| Crystal | Space group | System | Method | Remark | Result |
|---|---|---|---|---|---|
| orthorhombic Mg₂GeSnN₄ | Pmn2₁, No. 31 | - | ML-r2SCAN | - | isotropic average of the lattice thermal conductivity tensor at room temperature without isotopic disorder (phonon Boltzmann equation, r2SCAN meta-GGA) 57 W/(m·K) |
| (114)-oriented tetragonal MgGe₃ surface | I4/mmm, No. 139 | - | ML-r2SCAN | - | vacuum work function 4.16 eV |
| hexagonal YOsN | P6₃/mmc, No. 194 | - | ML-r2SCAN | - | formation energy per atom -0.85 eV/atom |
| cubic Sc₂GeSe₄ | Fd3̄m, No. 227 | Mg_Sc center | an ML model of the study of a defect (r2SCAN+rVV10, against HSE06's band edges) | further charges may be stable | E_f(defect) at E_F = (E_V + E_C)/2 for the most favorable chemical potentials -0.32 eV |
| Ag2CdSiTe4 | I-42m | Ag vacancy | ML-HSE06 | further charges may be stable | E(-1/0) - E_VBM 0.05 eV |
| (112̄4)-oriented hexagonal TaMo₃N₆ surface | P6₃/mcm, No. 193 | - | ML-r2SCAN | - | vacuum work function 4.88 eV |
| tetragonal CaFeIrSi₂ | I4̄m2, No. 119 | - | ML-r2SCAN, quasi-harmonic to first order | - | r2SCAN-calculated average linear thermal expansivity at room temperature 9.0 ppm/K |
| monoclinic IrBr₂F₁₀ | P2₁/c, No. 14 | - | ML-r2SCAN and r2SCAN+rVV10 | - | static dielectric constant ε_0 5.04 |
| Ag(111) bonded to rutile-structured SnO₂(110) | - | - | ML-r2SCAN+rVV10 | this method failed a lab check | W_sep 1.28 J/m2 |
| Sn(100) on TiAl-ended Ti3AlN(001) (antiperovskite structure) | - | - | ML-r2SCAN+rVV10 | this method failed a lab check | W_sep 2.13 J/m2 |
| orthorhombic Ba₂YbInSe₅ | Cmc2₁, No. 36 | - | ML-r2SCAN+rVV10 | - | predicted electronic band gap 0.14 eV |
| Pd3Sb2Ga | Cmmm | - | ML-r2SCAN | - | formation energy per atom -0.39 eV/atom |